Machine-learning estimates (not simulated directly).

Task: estimate the ML-r²SCAN+rVV10 result for a (010)-oriented KSnTe<sub>3</sub> surface (space group No. 2).
Answer: ionization energy 4.57 eV

Task: estimate the ML-r²SCAN+rVV10 result for a (0001)-oriented Bi<sub>2</sub>TeSe<sub>2</sub> surface (space group No. 166).
Answer: ionization energy 5.99 eV

Task: estimate the ML-r²SCAN+rVV10 result for a (100)-oriented K<sub>3</sub>SrMg<sub>2</sub>Nb<sub>3</sub>Pd<sub>3</sub>O<sub>18</sub> surface (space group No. 2).
Answer: ionization energy 4.45 eV

Q: What does ML-DFT (r2SCAN) give for a (010)-oriented RbF surface (space group No. 63)?
A: The ionization energy is 5.87 eV.

Task: estimate the ML-DFT (r2SCAN) result for the (010) surface of LaBO3 (space group C2/c).
Answer: ionization energy 6.04 eV

Q: What does ML-DFT (r2SCAN) give for the (130) surface of CaBe2Al2N4 (space group P4/m)?
A: The ionization energy is 3.96 eV.

Task: estimate the ML-DFT (r2SCAN) result for a (10-10)-oriented CaBe<sub>5</sub>P<sub>4</sub> surface (space group No. 186).
Answer: ionization energy 4.24 eV

Q: What does ML-r²SCAN+rVV10 give for a (01-11)-oriented Sr<sub>6</sub>Zn<sub>2</sub>Sb<sub>2</sub>Te<sub>5</sub> surface (space group No. 164)?
A: The ionization energy is 3.95 eV.